Pa7B2I6 in P3221, (0001) surface | ML-DFT (r2SCAN) | surface energy γ 0.1 J/m^2
junction between CdS0.4375Se0.3125Te0.25 and AlxGa1−xSb (x = 0.375), pseudomorphic on GaSb(110) | ML-HSE06 with spin–orbit coupling (remark: this method failed a lab check) | conduction-band edge of Al0.375Ga0.625Sb above that of CdS0.4375Se0.3125Te0.25 1.0 eV
Nb1 Pd3 Ta2(001) slab in Pmma | ML-DFT (r2SCAN) | E_vac − EF 4.7 eV
Fe10 Na3 O24 Ti3 in P-1 | ML-r2SCAN+U and HSE06 | static εr 22